Q: What does ML-r²SCAN give for Sc3Pt4Ga7 in C2/m?
A: The −ε_1/ε_2 at 633 nm is 0.29.

Task: estimate the ML-r²SCAN result for Y2Pt4Ag3Sn in P-4m2, #115.
Answer: −ε_1/ε_2 at 633 nm 0.37

Q: What does ML-r²SCAN give for Mn5Ir10Pd3Au2 in P4/mmm, #123?
A: The −ε_1/ε_2 at 633 nm is 0.33.

Task: estimate the ML-r²SCAN result for RbAu4Zn4 in Pm.
Answer: −ε_1/ε_2 at 633 nm 0.90

Task: estimate the ML-r²SCAN result for Y2TiCa2 in Cmmm, #65.
Answer: −ε_1/ε_2 at 633 nm 0.42

Q: What does ML-r²SCAN give for Ga6AgIn in I4/mmm?
A: The −ε_1/ε_2 at 633 nm is 1.59.

Task: estimate the ML-r²SCAN result for MgIn8Sn3Au8 in R-3m, #166.
Answer: −ε_1/ε_2 at 633 nm 0.85

Q: What does ML-r²SCAN give for LaMg4Sc7In4 in P4/mmm, #123?
A: The −ε_1/ε_2 at 633 nm is 0.16.

Q: What does ML-r²SCAN give for ThZr2 in P6/mmm, #191?
A: The −ε_1/ε_2 at 633 nm is 0.27.

Task: estimate the ML-r²SCAN result for Y2Tl3 in P4/m, #83.
Answer: −ε_1/ε_2 at 633 nm 0.23

Task: estimate the ML-r²SCAN result for Nb2Ru3Ag3 in P-4m2.
Answer: −ε_1/ε_2 at 633 nm 0.02

Q: What does ML-r2SCAN+rVV10 give for Sc5InTe3Se2 in P4/nmm, #129?
A: The −ε_1/ε_2 at 633 nm is 0.01.